Neural-network predictions for possibly hypothetical materials (not first-principles results)

[an ML model of the study of adsorption in HSE06 (starting from r²SCAN's structures)] LaCu2In3 (C2/m), (11-3) surface: adsorption energy E_ads of O at the HSE06 level = -1.09 eV
[ML-r²SCAN+rVV10] amorphous La65Nb22Al13 oxide (remark: a learned potential made the glass): E = 84 GPa
[ML-r²SCAN] HfSe2 (Fd-3m), (111) surface, from the bulk band edges: E_vac − E_VBM = 4.60 eV
[ML-r²SCAN+rVV10 with HSE06 band edges] P21/m V2O5(001) on I4/mmm Ba2ZrO4(110): hole barrier from the film into the substrate = -1.96 eV
[ML-r²SCAN+rVV10] Cs2RuCl6 (Fm-3m): formation enthalpy = -1.62 eV per atom
[ML-r²SCAN] CaSb2O4 (#57): total (electronic + ionic) dielectric constant = 11.4
[an ML model of a dielectric-dependent hybrid + spin-orbit coupling] La0.5Bi0.5Al0.75Sc0.25O3/BiAl0.25Sc0.75O3 interface grown on PbTiO3(001) (remark: this method failed a lab check): hole barrier from the first layer into the second layer = -0.65 eV
[ML-r²SCAN+rVV10 on a learned potential's paths] platinum titanium selenide (PtTi2Se6) (#122), interstitial Ti (Ti_i) diffusion, path: the easiest: diffusion barrier = 1.33 eV
[ML-r²SCAN] Y15MgZr4Sc9N30 (#134): formation enthalpy = -1.94 eV per atom
[ML-r²SCAN with hybrid band edges] ML WS2/amorphous CuO0.73N0.18 interface (remark: a learned potential made the glass; this method failed a lab check): electron barrier height = 0.71 eV
[ML-r²SCAN, quasi-harmonic to first order] intermetallic LaCoAl2 (#63): average linear CTE at 300 K (r2SCAN) = 10.8 ×10⁻⁶ K⁻¹
[ML-r²SCAN+rVV10] Rb2Au2SeO (Amm2): hole effective mass = 1.03 m₀
[ML-r²SCAN] Sc3Th3Si2P4S24Cl (#1): shear modulus G = 14.2 GPa
[ML-r²SCAN] Al alloyed with O (T = 700 K): segregation free energy at grain boundaries (ΔF_seg) = -0.31 eV
[ML-r²SCAN] Hf15Mn3Ni2B12C8 (#164), neutral Hf-site vacancy, hafnium-rich environment: formation energy E_f = 4.87 eV
[ML-r²SCAN] Hf3Mn8Ag (Cm): predicted band gap = 0.00 eV
[ML-HSE06] Sc2GeO5 (#58): predicted band gap = 5.83 eV
[ML-r²SCAN] Nd5AsS5 (C2/m): shear modulus G = 42.1 GPa
[ML-r²SCAN+rVV10 with HSE06 band edges] monolayer MoSe2 on NiSi2(110) (remark: this method failed a lab check): electron barrier height = 0.99 eV
[ML-HSE06] BaSrTaCoO6 (#1): predicted band gap = 3.25 eV
[ML-r²SCAN+rVV10 with HSE06 band edges] P6/mmm LaZn5(11-21) on Pm-3m BaSnO3(100) (remark: this method failed a lab check): electron barrier height = -0.62 eV
[ML-r²SCAN] crystalline Mo3Ti/amorphous HfO2 interface, interfacial oxygen 4.5 nm⁻² (remark: a learned potential made the glass; this method failed a lab check): EWF = 4.09 eV
[ML-r²SCAN with HSE06's shift] amorphous Zr60Fe17Al14Ti9 oxide (remark: a learned potential made the glass; this method failed a lab check): predicted E_Tauc = 4.33 eV
[ML-r²SCAN] MoSc/amorphous HfSiO4 interface, interfacial oxygen 4.5 nm⁻² (remark: a learned potential made the glass; this method failed a lab check): EWF = 3.78 eV